Neural-network predictions (not first-principles results)

1. BiTiVO6 (P1): ML-r²SCAN largest gap in the vibrational density of states (VDOS) 42 cm-1
2. HfSeS (Cmmm): ML-r²SCAN+rVV10 largest gap in the vibrational density of states (VDOS) 1 cm-1
3. Ca3Mg3In2Te9 (C2/c): ML-r²SCAN+rVV10 largest gap in the vibrational density of states (VDOS) 11 cm-1
4. Cs2SrCdOsF10 (P21): ML-r²SCAN largest gap in the vibrational density of states (VDOS) 62 cm-1
5. Rb2Ba3GdYO7 (P2/m): ML-r²SCAN largest gap in the vibrational density of states (VDOS) 11 cm-1
6. AgNaEuTaO5 (P4/nmm): ML-r²SCAN largest gap in the vibrational density of states (VDOS) 56 cm-1
7. ZnScGaS4 (I-4): ML-r²SCAN+rVV10 largest gap in the vibrational density of states (VDOS) 22 cm-1
8. Ni2ZnO3 (Cc): ML-r²SCAN largest gap in the vibrational density of states (VDOS) 27 cm-1
9. Ca3CoRhO6 (C2/c): ML-r²SCAN+U largest gap in the vibrational density of states (VDOS) 18 cm-1
10. SrCd2ZnSe4 (P21): ML-r²SCAN+rVV10 largest gap in the vibrational density of states (VDOS) 4 cm-1
11. Cs3AsO3S (P21/m): ML-r²SCAN+rVV10 largest gap in the vibrational density of states (VDOS) 310 cm-1
12. GdHg2H7 (P41212): ML-r²SCAN largest gap in the vibrational density of states (VDOS) 477 cm-1